{"formula": "CaCu2O4", "sg": "P21", "case": "temperature: 300", "xc": "ML-r2SCAN", "r2SCAN-BTE orientationally averaged lattice thermal conductivity at 300 K in the isotopically pure limit [W/(m·K)]": 10.0}
{"formula": "trigonal BiHfO6Sb", "sg": "P-31c, #163", "case": "temp. 300 K", "xc": "ML-r2SCAN", "kL (no isotope scattering) [W/(m·K)]": 3.23}
{"formula": "Na2SnAs2S6", "sg": "P-3", "case": "at 300 K", "xc": "ML-r2SCAN+rVV10", "kL (no isotope scattering) [W/(m·K)]": 1.73}
{"formula": "monoclinic O9P3Sc", "sg": "P2_1/m, #11", "xc": "ML-r2SCAN", "r2SCAN-BTE orientationally averaged lattice thermal conductivity at 300 K in the isotopically pure limit [W/(m·K)]": 2.14}
{"formula": "Na4Sn2Ge2AsP7", "sg": "P21/c", "xc": "ML-r2SCAN+rVV10", "r2SCAN-BTE orientationally averaged lattice thermal conductivity at 300 K in the isotopically pure limit [W/(m·K)]": 1.17}
{"formula": "antifluorite CoLi6O4", "case": "temp. 300 K", "xc": "ML-r2SCAN+U", "kL (no isotope scattering) [W/(m·K)]": 6.0}
{"formula": "tetragonal BaPdS4Sn", "sg": "I4/mcm, #140", "case": "temp. 300 K", "xc": "ML-r2SCAN", "kL (no isotope scattering) [W/(m·K)]": 2.52}
{"formula": "tetragonal Co2NbSb2Y", "sg": "P-4m2, #115", "case": "temperature: 300", "xc": "ML-r2SCAN", "r2SCAN-BTE orientationally averaged lattice thermal conductivity at 300 K in the isotopically pure limit [W/(m·K)]": 11.8}
{"formula": "Ru4SeS7", "sg": "Pm", "case": "temperature: 300", "xc": "ML-r2SCAN+rVV10", "r2SCAN-BTE orientationally averaged lattice thermal conductivity at 300 K in the isotopically pure limit [W/(m·K)]": 22.4}
{"formula": "monoclinic Cs3N3Na2O25Ta6", "sg": "P2/c, #13", "xc": "ML-r2SCAN", "r2SCAN-BTE orientationally averaged lattice thermal conductivity at 300 K in the isotopically pure limit [W/(m·K)]": 0.95}
{"formula": "monoclinic AgGaMgTe3", "sg": "Cm, #8", "xc": "ML-r2SCAN", "r2SCAN-BTE orientationally averaged lattice thermal conductivity at 300 K in the isotopically pure limit [W/(m·K)]": 2.31}
{"formula": "orthorhombic O2Y", "sg": "Pnma, #62", "case": "temp. 300 K", "xc": "ML-r2SCAN+rVV10", "kL (no isotope scattering) [W/(m·K)]": 6.7}
{"formula": "rhombohedral CuGaO2", "sg": "R-3m, #166", "case": "temp. 300 K", "xc": "ML-r2SCAN", "kL (no isotope scattering) [W/(m·K)]": 30.5}
{"formula": "triclinic Ge2Ho2MgO14S2", "sg": "P-1, #2", "case": "temp. 300 K", "xc": "ML-r2SCAN", "kL (no isotope scattering) [W/(m·K)]": 2.73}
{"formula": "PbMn3(Sb2O7)2", "sg": "P21/c", "case": "at 300 K", "xc": "ML-r2SCAN+U", "kL (no isotope scattering) [W/(m·K)]": 2.18}
{"formula": "triclinic As6BaHf4O24", "sg": "P-1, #2", "case": "temp. 300 K", "xc": "ML-r2SCAN", "kL (no isotope scattering) [W/(m·K)]": 1.07}